These calculated values have been blurred a little, so none is exact

approximate HSE06 hybrid DFT run on cubic Sc2O3, complex of a hydrogen interstitial defect and a nitrogen substitutional on oxygen finished: complex binding energy for neutral pair from neutral constituents (> 0 is attractive) = 5.08 eV
approximate HSE06 hybrid DFT run on bulk 2H-WS2, migration of the gold interstitial, charge state +1 (remark: r2SCAN's barrier changed by -0.10 eV from the smaller supercell to the larger, so it may not be converged in the cell's size) finished: energy barrier for migration within the (0 0 1) plane = 0.35 eV
approximate HSE06 hybrid DFT run on cubic In2O3, complex of a tungsten substitutional on indium and a carbon substitutional on oxygen (remark: a level of C_O–W_In may be missing) finished: complex binding energy for C_O²⁺ + W_In³⁺ + 2 e⁻ ⇌ (C_O-W_In)³⁺ (> 0 is attractive) = 0.57 eV
approximate HSE06 hybrid DFT run on α-Al2O3, complex of an aluminum vacancy defect and a carbon substitutional on aluminum (remark: C_Al–v_Al(-3) may not be converged; v_Al can rearrange into a lower defect) finished: complex binding energy for C_Al⁰ + Vac_Al³⁻ ⇌ (C_Al-Vac_Al)³⁻ (> 0 is attractive) = 1.19 eV